CaNi3P2 [C2/m] by ML-r2SCAN -> absorption of a small sphere in water (700 to 1350 nm) 6.77 μm²/μm³
Sc3HfC4 [Immm] by ML-r2SCAN -> absorption of a small sphere in water (700 to 1350 nm) 8.16 μm²/μm³
Co16AgAu [R3m] by ML-r2SCAN -> absorption of a small sphere in water (700 to 1350 nm) 3.66 μm²/μm³
La4Ni2Pd5 [P2/m] by ML-r2SCAN -> absorption of a small sphere in water (700 to 1350 nm) 6.16 μm²/μm³
SrRhGa4 [Pmma] by ML-r2SCAN -> absorption of a small sphere in water (700 to 1350 nm) 4.49 μm²/μm³
Sr2SnGa3 [P3m1] by ML-r2SCAN -> absorption of a small sphere in water (700 to 1350 nm) 5.46 μm²/μm³
PdRh2Sn4 [R-3m] by ML-r2SCAN -> absorption of a small sphere in water (700 to 1350 nm) 6.03 μm²/μm³
Zn2Pd4InSi [Amm2] by ML-r2SCAN -> absorption of a small sphere in water (700 to 1350 nm) 4.99 μm²/μm³
SrMg2Rh2Al [P4/mmm] by ML-r2SCAN -> absorption of a small sphere in water (700 to 1350 nm) 6.95 μm²/μm³
Ta3Cr2Rh [P4/mmm] by ML-r2SCAN -> absorption of a small sphere in water (700 to 1350 nm) 3.69 μm²/μm³
Ni2AgAu2Zn2 [C2/m] by ML-r2SCAN -> absorption of a small sphere in water (700 to 1350 nm) 5.10 μm²/μm³
Pt3Ag2Ga [Cmmm] by ML-r2SCAN -> absorption of a small sphere in water (700 to 1350 nm) 5.66 μm²/μm³
Na4Se2F [Cmcm] by ML-r2SCAN -> absorption of a small sphere in water (700 to 1350 nm) 12.2 μm²/μm³
Ta3NbGa2N2 [P3m1] by ML-r2SCAN -> absorption of a small sphere in water (700 to 1350 nm) 4.80 μm²/μm³
Ho4PtCd [F-43m] by ML-r2SCAN -> absorption of a small sphere in water (700 to 1350 nm) 6.13 μm²/μm³
Pt14SnTe [P4/mmm] by ML-r2SCAN -> absorption of a small sphere in water (700 to 1350 nm) 3.21 μm²/μm³
LaMg2Pt12Au3 [P3m1] by ML-r2SCAN -> absorption of a small sphere in water (700 to 1350 nm) 4.00 μm²/μm³
ZrTi2Sb2S2 [Cmme] by ML-r2SCAN -> absorption of a small sphere in water (700 to 1350 nm) 5.74 μm²/μm³
ThRhC2 [Amm2] by ML-r2SCAN -> absorption of a small sphere in water (700 to 1350 nm) 4.96 μm²/μm³
La2MgPd4Ge3 [P-4m2] by ML-r2SCAN -> absorption of a small sphere in water (700 to 1350 nm) 7.45 μm²/μm³
Sr2Ni23Sb11As [P-62m] by ML-r2SCAN -> absorption of a small sphere in water (700 to 1350 nm) 6.15 μm²/μm³
Mg4Ga2Fe12GeN2 [Cm] by ML-r2SCAN -> absorption of a small sphere in water (700 to 1350 nm) 5.12 μm²/μm³
Y2Ni6B [R-3m] by ML-r2SCAN -> absorption of a small sphere in water (700 to 1350 nm) 4.17 μm²/μm³
La3MgSi2Ni4Sn2 [R-3m] by ML-r2SCAN -> absorption of a small sphere in water (700 to 1350 nm) 7.50 μm²/μm³